crystal  symmetry  theory  estimated band gap [eV]
Mg3TiIr4  Pmmm  ML-r2SCAN  0.0
Ti63Fe  Fmm2  ML-r2SCAN  0.0
Ta14Ag4Te2Se33  R3m, No. 160  ML-r²SCAN+rVV10  0.0
Ti5Zn2GaN2  P-6m2  ML-r2SCAN  0.0
Y4BiTeSe2  P2/m, No. 10  ML-r²SCAN+rVV10  0.0
CsSi3BSb2P2  P-1, No. 2  ML-r2SCAN  1.2
Ba2Mg6FeGe4  P3221, No. 154  ML-r2SCAN  0.0
Pu2SnSe5  P-6m2  ML-r²SCAN+rVV10  0.0